crystal & functional & interfacial energy γ [J/m²] \\
\hline
F-terminated diamond(100) covered by ScP & ML-DFT-r2SCAN & -2.80 \\
O-terminated diamond(100) covered by Y5Si3 & ML-DFT-r2SCAN & -5.36 \\
InGaP2(110) covered by RhGe & ML-DFT-r2SCAN & 0.76 \\
LaGe on InGaP2(110) & ML-DFT-r2SCAN & -0.55 \\
Mg2La on CdSe(10-10) & ML-DFT-r2SCAN & -2.03 \\
Si(111) covered by YPb2, with segregated N & ML-DFT-r2SCAN & -0.05 \\
RhGa on Si(001) & ML-DFT-r2SCAN & 0.40 \\
ZrMo2 on AlGaSb2(110) & ML-DFT-r2SCAN & 0.39 \\
AlGaSb2(001) covered by ScNi2Ga & ML-DFT-r2SCAN & 0.29 \\
Si(111) covered by ZrC, with segregated Be & ML-DFT-r2SCAN & 0.75 \\
diamond(100) covered by TiGa3 & ML-DFT-r2SCAN & 3.73 \\
Y2Au on AlGaN2(0001) & ML-DFT-r2SCAN & -0.10 \\